# Properties predicted by machine learning for possibly hypothetical materials (not calculations)

[ML-r²SCAN with hybrid band edges] Si covered by a-Mg0.6Hf0.4O1.4 (remark: a learned potential made the glass; this method failed a lab check): conduction-band edge of the insulator above that of the semiconductor = 1.61 eV
[ML-r²SCAN with hybrid band edges] 4H-SiC covered by a-Ca0.8Be0.2O (remark: a learned potential made the glass; this method failed a lab check): conduction-band edge of the insulator above that of the semiconductor = -0.31 eV